Properties predicted by machine learning.

Formula & Space group & Functional & me* [m_e] \\
\hline
Bi2Eu2KRb & P4mm, No. 99 & ML-r²SCAN+rVV10 & 0.49 \\
Hf2LaMg2N6Sc & P-1, No. 2 & ML-r²SCAN & 0.45 \\
C17H18O4S & P21, No. 4 & ML-r²SCAN & 8.4 \\
Ag2CdSSnTe3 & P1, No. 1 & ML-r²SCAN & 0.103 \\
Na3InP2 & Ibam & ML-r²SCAN+rVV10 & 0.212 \\
F2O12Y8 & P-1, No. 2 & ML-r²SCAN & 2.60 \\
CdClO4Tc & C2/m, No. 12 & ML-r²SCAN & 5.2 \\
Gd2TeSe2 & Cc & ML-r²SCAN+rVV10 & 1.30 \\
F6KRhTl & P312, No. 149 & ML-r²SCAN & 18.4 \\
GeLa2O6Pt & C2/m, No. 12 & ML-r²SCAN & 1.00 \\
KMg3O12P3Pd & C2/c, No. 15 & ML-r²SCAN & 15.5 \\
La2HgMnS5 & Cmc21 & ML-r²SCAN & 0.58 \\
Br10I4Li2Na3Tl5 & I4/mmm, No. 139 & ML-r²SCAN+rVV10 & 0.71 \\
Rb3LiBr4 & R-3c & ML-r²SCAN+rVV10 & 0.40 \\
Br9La3O29Si & P21/c, No. 14 & ML-r²SCAN & 10.4 \\
Rb3RhCl6 & C2/m & ML-r²SCAN+rVV10 & 1.93 \\
YCl3 (yttrium trichloride) & R-3, No. 148 & ML-r²SCAN+rVV10 & 2.53 \\
Ba3HfSe5 & C2/m, No. 12 & ML-r²SCAN & 0.62 \\
Ta3Mn4NbAl3InO24 & Cm & ML-r²SCAN+U & 3.6 \\
C2F6O2 & C2, No. 5 & ML-r²SCAN+rVV10 & 7.5 \\
Mn2Hg8MoRuO16 & P212121 & ML-r²SCAN+U & 1.65 \\
C12Na8O2 & P21/c, No. 14 & ML-r²SCAN+rVV10 & 1.51 \\
P6PrSi2 & P-3, No. 147 & ML-r²SCAN+rVV10 & 0.64 \\
Na3LiYBr9 & P-1 & ML-r²SCAN+rVV10 & 4.0 \\
PrHPtBrCl2 & P3m1 & ML-r²SCAN+rVV10 & 1.78 \\
HgMoF5 & C2/c & ML-r²SCAN+U & 0.69 \\
AlC2P & P3112, No. 151 & ML-r²SCAN & 0.46 \\
Sr2InSe4 & P-1 & ML-r²SCAN+rVV10 & 0.66 \\
BiKO12P4 & P21/c, No. 14 & ML-r²SCAN & 2.76 \\
ordered In0.25Ga0.75N & P-4m2, No. 115 & ML-r²SCAN & 0.138 \\
C6H5ClN6 & Pc, No. 7 & ML-r²SCAN+rVV10 & 6.2 \\
MnGaF5 & R-3m & ML-r²SCAN+U & 0.54 \\